None of the values below was calculated or measured; each is a machine-learned estimate of what the named method would yield. Some random noise has been added.

If estimated r2SCAN+rVV10 is used for Mo(110) in contact with rutile-type SiO2(100) across an interface containing N at an areal density of 9.0 nm^-2 (remark: this method failed a lab check: a work of adhesion's change between two substrates), the resulting work of separation (relaxed, with the impurity staying on whichever surface gives the lower energy) is about 1.0 J/m².
Property: segregation energy (negative when the best interface site is more stable than a site inside the semiconductor); system: the HfN/SiGe(110) interface with As on the Si sublattice (remark: an idealized interface); estimated r2SCAN value: -1.89 eV.
Estimated r2SCAN puts the segregation energy (final minus initial energy as the dopant leaves the semiconductor interior for the best interface site) for the Zn-on-Si substitution at the interface of Si(110) with an overlayer of SrSi (remark: an idealized interface) at about -2.13 eV.
Evaluating the pair binding energy (energy of the isolated neutral defects minus that of the neutral pair) for H substituting for O directly beside Sb substituting for O in Hf0.5Zr0.5O2 in hafnia's polar orthorhombic form, with Hf and Zr in alternate (001) planes with estimated HSE06 gives about 0.32 eV.
The table lists the estimated HSE06 binding energy (energy released when two neutral defects form a neutral pair) for La occupying one Ge site directly beside one Pd atom in an interstitial position in SiGe, ordered as zinc blende (the real alloy is random) as 2.04 eV.
With estimated r2SCAN, the dopant segregation energy (positive if the dopant prefers the semiconductor interior to every interface site) for an interface between amorphous Ti0.8B0.2O1.63N0.18 and SiGe(001) containing the Zn_Si substitutional defect (remark: an idealized interface; a learned potential made the glass) is 0.1 eV.
We report the estimated HSE06 pairing energy (isolated neutral defects minus neutral pair, positive if bound) for one Al atom in an interstitial position and Cu at a site normally held by Ge side by side in GeO2 (P3121) as 6.7 eV.
For reference, the estimated HSE06 interstitial trapping energy (energy before capture minus energy after, neutral charge states throughout) for a vacancy decorated with three Bi on adjacent substitutional sites in silicon with Hf at an interstitial site attached is about 1.6 eV.
For a pair of adjacent defects in rutile SnO2 comprising Ni at an interstitial site and the La_Sn substitutional defect, the pair binding energy (energy of the isolated neutral defects minus that of the neutral pair) expected from estimated HSE06 is 3.59 eV.
